Task: estimate the ML-r²SCAN+rVV10 with HSE06 band edges result for antimony on the tellurium site (SbTe) in cubic magnesium ditelluride (Pa-3, cubic) (remark: further charges may be stable).
Answer: acceptor ionization energy (0/−) 0.50 eV

Q: What does ML-r²SCAN give for MnTi on an Al2O3 substrate (remark: a learned potential made the glass)?
A: The unrelaxed work of separation is 3.31 J/m^2.

Q: What does ML-r²SCAN give for the (N_La + La_N) defect complex in orthorhombic lanthanum tungsten nitride (Ama2, orthorhombic) (charge: 0)?
A: The defect formation energy E_form of a closely spaced antisite pair is 9.53 eV.

Q: What does ML-r²SCAN give for Mg3Mn18P14Pd6Pb (P-6)?
A: The plasma frequency is 1.49 eV.

Task: estimate the ML-GGA-PBEsol result for CsGa2As2 (C2/m).
Answer: G 18.7 GPa

Q: What does ML-r²SCAN+U give for trigonal MnSeSO6 (P3, trigonal) (remark: without LO-TO splitting)?
A: The highest Γ-point phonon frequency is 1016 cm⁻¹.

Task: estimate the ML-r²SCAN+rVV10 result for NiAl(110) bonded to La-ended La2SiO5(010) (remark: this method failed a lab check).
Answer: reversible work per unit area to separate the interface into two free surfaces 1.00 J/m^2

Task: estimate the ML-r²SCAN+rVV10 result for the orthorhombic Mg5Hg3Se8 (100) surface (Cmce, orthorhombic).
Answer: ionization energy 6.07 eV

Q: What does ML-r²SCAN+rVV10 give for a-Ge0.81Si0.19 (remark: a learned potential made the glass)?
A: The density ρ is 5.04 g/cm3.

Task: estimate the ML-r²SCAN+rVV10 result for In(101) bonded to Pt2Si(100) (remark: this method failed a lab check).
Answer: reversible work per unit area to separate the interface into two free surfaces 2.18 J/m^2

Task: estimate the ML-r²SCAN result for C in Ni at 600 K.
Answer: Gibbs energy of GB segregation -0.81 eV

Q: What does ML-r²SCAN+U+rVV10 and HSE06 give for orthorhombic manganese(III) oxychloride (Pmmn, orthorhombic)?
A: The static dielectric constant is 8.3.

Q: What does ML-r²SCAN give for orthorhombic Th2Ta2O9 (C2221, orthorhombic)?
A: The isotopically pure average lattice thermal conductivity at 300 K (r2SCAN, BTE) is 2.97 W/m-K.

Q: What does ML-HSE06 with spin–orbit coupling give for an Al0.3125In0.6875P/Ga0.3125Al0.6875As heterostructure, pseudomorphic on In0.048Ga0.952As(001) (remark: this method failed a lab check)?
A: The valence band discontinuity ΔE_v (positive if higher in the first layer) is -0.21 eV.

Task: estimate the ML-r²SCAN+rVV10 with HSE06 band edges result for NbPd3(001) deposited on ZnSnSb2(100) (remark: this method failed a lab check).
Answer: n-SBH 0.38 eV

Task: estimate the ML-r²SCAN with hybrid band edges result for 1L-WSe2 covered by Y0.6Al0.4O1.5 (remark: a learned potential made the glass; this method failed a lab check).
Answer: electron injection barrier 2.44 eV